Values estimated by a neural network.

With ML-r2SCAN, we obtain for a ZnSnAu2C2S2(111) slab [Im-3] a surface energy σ of 0.33 J m⁻².
With ML-r²SCAN with HSE06 band edges, we obtain for a native indium interstitial in In4SnO7 [Pmn2_1] (in the growth that favours it most) (remark: further charges may be stable) a ΔHf (EF = E_VBM + Eg/2) of 0.32 eV.
With ML-r2SCAN, we obtain for Si5Se4S4 [F-43m] a B0 of 22.3 GPa.
Calculations on melt-quenched amorphous BaZnON (28.1 at.% Ba, 24.9 at.% Zn, 34.7 at.% O and 12.2 at.% N) with ML-r2SCAN (remark: a learned potential made the glass) yield an εs of 17.2.
With ML-r²SCAN with HSE06's shift, we obtain for melt-quenched amorphous Si-Hf-Zr-O (cation ratio Si:Hf:Zr = 55:32:13) (remark: a learned potential made the glass; this method failed a lab check) a predicted E_Tauc of 5.82 eV.
Calculations on Al3Sc(111) on top of tungsten carbide-structured MoC(10−11) with ML-r²SCAN+rVV10 (remark: this method failed a lab check) yield an ideal work of separation of 3.19 J m⁻².
With ML-HSE06, we obtain for an interstitial hydrogen atom in CaMgGe [Pnma] (remark: further charges may be stable) a (0/-) charge transition level above the VBM of 0.00 eV.
With ML-r²SCAN+rVV10, we obtain for Pd(111) on top of B-terminated aluminium diboride-structured ScB2(11−21) (remark: this method failed a lab check) an ideal work of separation of 4.43 J m⁻².
Calculations on LaNbNi2Sn2 [Pmn21] with ML-HSE06 yield a predicted band-gap energy of 0.50 eV.
Calculations on amorphous La55Si42Co3 oxide with ML-r²SCAN with HSE06's shift (remark: a learned potential made the glass; this method failed a lab check) yield a predicted E_Tauc of 5.65 eV.
With ML-HSE06, we obtain for InSiTe3 [P-31m] a predicted band-gap energy of 0.96 eV.
With ML-r²SCAN+rVV10, we obtain for ZrZn2Ge2 [Cmcm] a B0 of 111 GPa.